formula & symmetry & method & remark & maximum zone-center phonon frequency (no LO-TO splitting) [cm^-1] \\
\hline
sillimanite-type LiZnSO$_{4}$F & - & ML-DFT (r2SCAN) & without LO-TO splitting & 1212 \\
orthorhombic SbCrS$_{2}$ & I2$_{1}$2$_{1}$2$_{1}$ & ML-DFT (r2SCAN) & without LO-TO splitting & 355 \\
orthorhombic AuY$_{2}$Eu & Cmcm & ML-DFT (r2SCAN) & without LO-TO splitting & 145 \\
Ca3Ga2As4 & C2/c & ML-r2SCAN+rVV10 & without LO-TO splitting & 278 \\
rhombohedral BBiO$_{3}$ & R3c & ML-hybrid DFT (HSE06) & without LO-TO splitting & 1306 \\
CeMo2O8 & P-3m1 & ML-DFT (r2SCAN) & without LO-TO splitting & 981 \\
Sr4Cd3MnO8 & R-3m & ML-r2SCAN+U & without LO-TO splitting & 472 \\
monoclinic Pa$_{3}$RuO$_{9}$ & P2$_{1}$/c & ML-DFT (r2SCAN) & without LO-TO splitting & 740 \\
triclinic ZnGeSiO$_{5}$ & P1 & ML-DFT (r2SCAN) & without LO-TO splitting & 1021 \\
rhombohedral HfBi$_{2}$CaO$_{6}$ & R3 & ML-DFT (r2SCAN) & without LO-TO splitting & 654 \\
tetragonal Sc$_{2}$Sm$_{2}$SrO$_{7}$ & I4/mmm & ML-DFT (r2SCAN) & without LO-TO splitting & 719 \\
Ti6MnNiO14 & Pbcn & ML-PBEsol+U & without LO-TO splitting & 786 \\
triclinic Sn$_{3}$S$_{5}$ & P1 & ML-r2SCAN+U & without LO-TO splitting & 358 \\
tetragonal RuLaGe$_{2}$ & I4mm & ML-DFT (r2SCAN) & without LO-TO splitting & 255 \\
tetragonal Ho$_{4}$LiGe$_{4}$ & P4/nmm & ML-DFT (r2SCAN) & without LO-TO splitting & 346 \\
monoclinic Al$_{2}$Ga$_{2}$BeO$_{7}$ & P2$_{1}$ & ML-DFT (r2SCAN) & without LO-TO splitting & 919 \\
orthorhombic MnMgOS & Cmc2$_{1}$ & ML-DFT (r2SCAN) & without LO-TO splitting & 528 \\
CsCdBrCl2 & R-3m & ML-r2SCAN+rVV10 & without LO-TO splitting & 231 \\
TlFeMo2O8 & Pmc21 & ML-DFT (r2SCAN) & without LO-TO splitting & 988 \\
orthorhombic Sn$_{2}$SrSe$_{3}$ & Immm & ML-r2SCAN+rVV10 & without LO-TO splitting & 158 \\
CuGaHfS4 & Imma & ML-DFT (r2SCAN) & without LO-TO splitting & 381 \\
Th3Ge4 & I-43d & ML-r2SCAN+rVV10 & without LO-TO splitting & 178 \\
RbY(SO4)2 & P-3 & ML-DFT (r2SCAN) & without LO-TO splitting & 1237 \\
rhombohedral Al$_{4}$NiCuO$_{8}$ & R3m & ML-r2SCAN+U & without LO-TO splitting & 783 \\
K2ZnO2 & Pbcn & ML-DFT (r2SCAN) & without LO-TO splitting & 566 \\
orthorhombic Co$_{2}$SeO$_{3}$I$_{2}$ & Pnma & ML-r2SCAN+U & without LO-TO splitting & 774 \\
tetragonal Tl$_{3}$Sr$_{8}$CsBr$_{20}$ & I4/mcm & ML-r2SCAN+rVV10 & without LO-TO splitting & 171 \\
rhombohedral Sr$_{7}$ZrY$_{6}$O$_{18}$ & R$\bar{3}$ & ML-DFT (r2SCAN) & without LO-TO splitting & 619 \\
Sr6MoO8 & Fm-3m & ML-r2SCAN+U & without LO-TO splitting & 540 \\
orthorhombic CuOF$_{3}$ & Cmc2$_{1}$ & ML-r2SCAN+U+rVV10 & without LO-TO splitting & 1445 \\
tetragonal MoSrO$_{4}$ & I4$_{1}$/a & ML-r2SCANh & without LO-TO splitting & 922 \\
monoclinic NbCu$_{2}$SiSe$_{4}$ & C2 & ML-r2SCANh & without LO-TO splitting & 451 \\